Estimated by a model fitted to DFT

Calculations on the Sb_Al-Si_Al complex in α-Al2O3 in R-3c with surrogate HSE06 (remark: shallow levels aren't counted) yield a transition level below conduction band (+3/+1) of 4.02 eV.
With ML-estimated HSE06, we obtain for the Li_i defect and substitutional Re on the Ga site on neighbouring sites in hexagonal GaN a binding energy (Fermi level at the valence band's top) of -1.41 eV.
With surrogate HSE06, we obtain for W on B's site next to W on B's site in BN in F-43m (remark: shallow levels aren't counted) a +4/+3 level relative to the VBM of 1.53 eV.
Calculations on Sr on Hf's site next to interstitial Li in polar orthorhombic HfO2 with ML-HSE06 yield a binding energy associated with Sr_Hf(0) + Li_i(+1) → Sr_Hf–Li_i(+1) of 0.36 eV.
With estimated HSE06, we obtain for an interstitial N atom complexed with an interstitial vanadium atom in diamond cubic Si a binding energy (positive if they attract) (Fermi level at mid-gap) of 2.13 eV.
Calculations on S substituting for Ge paired with one Te atom in place of a host Ge atom at nearest-neighbour distance in germanium with ML-predicted HSE06 yield a charge-neutral pair binding energy of 1.67 eV.
Calculations on F on C's site next to S on Si's site in 4H-SiC with estimated HSE06 (remark: shallow levels aren't counted) yield a 0/-1 level, VBM-referenced of 2.92 eV.
Calculations on a Cr interstitial next to an extra, interstitial H atom in HfZrO4 in Pc (an ordered alloy) with ML-HSE06 (remark: shallow levels aren't counted) yield a distance of the -1/-2 level below the conduction band of 0.53 eV.
Calculations on vacancy-mediated W_Ga (V_Ga partner) with charge 0 in zinc-blende GaSb with ML-r2SCAN yield a migration energy of 1.9 eV.
Calculations on one Sc atom in place of a host W atom adjacent to substitutional Ta on the W site in 2H-WSe2 with estimated HSE06 yield a binding energy for Sc_W(+1) + Ta_W(-1) + h⁺ → Sc_W–Ta_W(+1) of 0.61 eV.
Calculations on interstitial chlorine beside sulfur in place of one carbon atom in diamond (C) with ML-estimated HSE06 yield a binding energy (positive if they attract) (between neutral defects) of 2.31 eV.
Calculations on In on the Si site next to Sn substituting for Si in HfSiO4 in I41/amd with ML-predicted HSE06 yield a binding energy of the neutral pair of 0.03 eV.
Calculations on a complex of W replacing a Ti atom and interstitial Li in anatase TiO2 in I41/amd with ML-estimated HSE06 yield a charge-conserving binding energy for W_Ti(+2) + Li_i(+1) → W_Ti–Li_i(+3) of -0.1 eV.
With ML-estimated HSE06, we obtain for one Fe atom in place of a host Si atom in the first coordination shell of the Na interstitial in beta-Si3N4 (remark: shallow levels aren't counted) a (+1/0) level measured from the valence band maximum of 0.5 eV.
With ML-estimated HSE06, we obtain for the first-neighbour pair formed by B on the Mo sublattice and the Ti-on-Mo substitution in 2H-MoS2 in P63/mmc a binding energy, neutral complex from neutral partners of 0.56 eV.
With ML-predicted HSE06, we obtain for S substituting for O in the first coordination shell of a single Zr atom replacing O in monoclinic ZrO2 a binding energy evaluated at the conduction band's bottom of 0.71 eV.
With ML-predicted HSE06, we obtain for one Mn atom in place of a host Al atom in the first coordination shell of the Ti_Al substitutional defect in wurtzite AlN in P63mc (remark: shallow levels aren't counted) a depth of the -1/-2 level below the CBM of 0.07 eV.
With ML-predicted HSE06, we obtain for Hf on In's site next to interstitial Na in crystalline InGaZnO4, with Ga and Zn ordered in rows a neutral-state association energy of -0.23 eV.
Calculations on the F_O substitutional defect and a single Mg atom replacing La side by side in hexagonal La2O3 with ML-predicted HSE06 (remark: shallow levels aren't counted) yield a transition level for +1/0 relative to the VBM of 0.64 eV.
Calculations on As replacing a Be atom paired with Br substituting for O in wurtzite BeO in P63mc with ML-HSE06 (remark: shallow levels aren't counted) yield a +4/+3 thermodynamic level (from VBM) of 1.81 eV.
Calculations on interstitial Pd in the 0 charge state in GaAs in F-43m (zinc-blende) with ML-predicted r2SCAN yield a migration barrier of 0.29 eV.
Calculations on the Zr_Ge-V_Ge complex in alpha-quartz GeO2 in P3121 with surrogate HSE06 yield a binding energy (positive if they attract) (Zr_Ge(+1) + v_Ge(0) → Zr_Ge–v_Ge(+1)) of 2.62 eV.
Calculations on C on S's site next to Zr on W's site in bulk 2H-WS2 with ML-estimated HSE06 (remark: shallow levels aren't counted) yield a transition level below conduction band (0/-1) of 1.21 eV.
Calculations on a complex of C in place of one O atom and an O_i interstitial in β-Ga2O3 with ML-estimated HSE06 yield a binding energy (positive if they attract) (between neutral defects) of 2.03 eV.
Calculations on the first-neighbour pair formed by Cd occupying one Mg site and substitutional C on the O site in periclase (MgO) with ML-HSE06 (remark: shallow levels aren't counted) yield a E(+2/+1) − E_VBM of 2.31 eV.
With estimated HSE06, we obtain for the nearest-neighbour configuration of a single C interstitial and one Sc atom in place of a host In atom in bixbyite In2O3 a binding energy for all-neutral constituents of 0.42 eV.
Calculations on the I_O-V_N complex in sinoite (Si2N2O) with ML-HSE06 yield a binding energy when E_F lies at mid-gap of 2.07 eV.